Please note that all values here are machine-learned estimates of the indicated method's results, not actual calculations or measurements. Some random noise has been added.

With the estimated r²SCAN functional, the segregation energy (dopant energy at the best interface site minus that inside the semiconductor) for indium on the Si sublattice placed at the Y3Au2-on-Si (001) interface (remark: an idealized interface) works out to about -1.64 eV.
The estimated r2SCAN+rVV10 data give the relaxed work of separation (cost per unit area of detaching the film, with the impurity on the more favourable face) for the Ni (001)/PdCoO2 (01-12) (delafossite type) interface after the addition of chromium impurities at 8.7e14 cm⁻² (remark: this method has passed no lab check, and failed one on pairs that react) as 3.37 J m-2.
The binding energy Eb (positive if bound) for neutral pair from neutral constituents obtained with estimated HSE06 for the (Bi_{Si}–W_{Si}) defect complex in elemental silicon-I is about 1.66 eV.
Property: binding energy Eb for neutral pair from neutral constituents (energy released on pairing); system: the P-Cu pair (P_S–Cu_i) in 2H-MoS2; estimated HSE06 value: 1.8 eV.
For nitrogen on a host lattice site where Zn meets Si (111) (remark: an idealized interface), the estimated r²SCAN interfacial segregation energy is about -1.8 eV.
Evaluating the neutral-interstitial binding energy for the complex formed when a single carbon interstitial joins the Sb3V cluster in diamond cubic Si (Fd-3m, #227) with estimated HSE06 gives about 2.5 eV.
For the binding energy (positive if they attract) (between neutral defects) of La on Ge's site next to vanadium on Ge's site in diamond-cubic Ge (Fd-3m), estimated HSE06 yields about 2.82 eV.
If estimated HSE06 is used for the Bi2C2V cluster in diamond-cubic Ge, the resulting vacancy-dopant cluster binding energy (amount by which the neutral cluster lies below all its isolated neutral parts) is about 4.06 eV.
The estimated HSE06 result for the E$_{bind}$ (isolated defects minus complex) for neutral pair from neutral constituents of S on O's site next to interstitial W in α-Al2O3 (R-3c) is 0.41 eV.
The estimated HSE06 functional places the association energy for neutral defects (positive means attraction) for a pair made of substitutional P on the Sb site and substitutional Se on the Sb site (PSb–SeSb) in gallium(III) antimonide-I at 0.40 eV.
The estimated HSE06 E$_{bind}$ for neutral pair from neutral constituents (isolated defects minus complex) for a tungsten–aluminum defect pair (W$_{\mathrm{i}}$–Al$_{\mathrm{Ge}}$) in zincblende Si$_{0.5}$Ge$_{0.5}$ (an ordered alloy) is 1.9 eV.
Estimated r²SCAN interface segregation energy (lowest-energy interface site minus semiconductor bulk site) for one boron atom in place of a host Si atom at the Si (001) face beneath a layer of HfH2 (remark: an idealized interface): -1.0 eV.
Evaluating the interface segregation energy (lowest-energy interface site minus semiconductor bulk site) for one arsenic atom in place of a host Ge atom at an interface site in the La/Ge (001) stack (remark: an idealized interface) with estimated r²SCAN gives -2.8 eV.
Within the estimated r2SCAN+rVV10 approximation, the work of separation after relaxation for the Ni (111)-on-LaInO3 (100) (orthorhombic perovskite type) interface carrying boron at 3/4 monolayer coverage (remark: this method failed a lab check: a work of adhesion's change between two substrates) takes the value 2.1 J m-2.
Density functional theory with estimated r2SCAN+rVV10 puts the relaxed separation work for a film of Ru (0001) on LiTaO3 (10-10) (lithium niobate type) with oxygen at 0.42 monolayer coverage at the interface (remark: this method failed a lab check: a work of adhesion's change between two substrates) at 0.8 J m-2.
